According to ML-DD-RSH-CAM, Te vacancy in Tl2Cd5Te8 (I-4m2) (remark: further charges may be stable) has a transition level above valence band (0/-1) of 1.12 eV.

According to ML-r²SCAN+rVV10, Na4AlNH4 (R3m) has a mean electron effective mass of 0.43 m_e.

According to ML-r²SCAN+rVV10, Sb10Se3(01-12) (R-3m, no. 166) has a work function of 4.36 eV.

At the ML-r²SCAN+rVV10 level, amorphous Zr45Ge29Hf26 oxide (remark: a learned potential made the glass) shows a Young's modulus of 118 GPa.